Values estimated by a neural network (not simulated directly):

LuAuAl in Pnma; ML-r2SCAN meta-GGA; formation energy: -0.86 eV per atom
SbIn2S4 in Pm, (10-1)-oriented surface; ML-rev-vdW-DF2; surface energy: 0.27 J/m²
KDySb2Se5 in Pnma, (001)-oriented surface; ML-r2SCAN+rVV10 (remark: 4f levels left out); ionization energy: 5.49 eV
CsRuIr2O6 in Cmcm, (112)-oriented surface; ML-r2SCAN meta-GGA; work function: 4.26 eV
Tm2In2Ag2Se3S4 in C2; ML-r2SCAN meta-GGA; mean linear thermal expansion at 300 K: 7.9 ppm/K
Mg2Be3Si5Ni in P6/mmm; ML-r2SCAN meta-GGA; predicted band gap: 0.00 eV
InCuI2 in I-42d, (103) surface; ML-r2SCAN+rVV10; surface energy: 0.21 J/m²
C5H9N2O8Sc in C2221; ML-r2SCAN+rVV10 (remark: without LO-TO splitting); highest zone-center phonon: 3515 cm⁻¹
cobalt (Co) in P63/mmc, Sc at infinite dilution; ML-r2SCAN meta-GGA; heat of solution from its element: 0.17 eV
Cu2Bi4Te in C2/m; ML-r2SCAN+rVV10; predicted band gap: 0.00 eV
Ca10ZrAl4Si3N16 in C2221; ML-r2SCAN meta-GGA; electron effective mass: 0.94 electron masses
RbBa12Sc3Ir12O46 in P21, (110)-oriented surface; ML-r2SCAN meta-GGA; surface energy: 0.95 J/m²
amorphous SiO2/HfO2 interface modified by an oxide layer of 50 at.% Nb and 50 at.% Zr on a cation basis; ML-r2SCAN meta-GGA (remark: a learned potential made the glass; this method failed a lab check; the HfO2 is largely crystalline); threshold shift: -0.114 V
amorphous Zn–Ga–Ge–O (15.9 at.% Zn, 12.6 at.% Ga, 12.2 at.% Ge and 59.3 at.% O); ML-r2SCAN+rVV10 (remark: a learned potential made the glass); density: 5.01 g/cm³
yttrium (Y) in P63/mmc, Al at infinite dilution; ML-r2SCAN meta-GGA; heat of solution from its element: -0.71 eV
BiAg3(CN)6·3H2O in P63/mcm; ML-r2SCAN+rVV10; electron effective mass: 0.64 electron masses